Estimates for ideal, clean interfaces

With ML-predicted r²SCAN+rVV10, we obtain for rhombohedral Bi2GeTe4(0001)/cubic SrSe(100) a W_sep of 0.3 J m-2.

With ML-predicted r²SCAN+rVV10, we obtain for hexagonal Hf2S(0001)/B2 NdHg(111) a W_sep of 2.66 J m-2.